At the ML model of the study of adsorption in HSE06 (starting from r2SCAN's structures) level, the (010) surface plane of CaScNi (Cmcm, no. 63) shows an adsorption energy of Cl by HSE06 of -2.8 eV.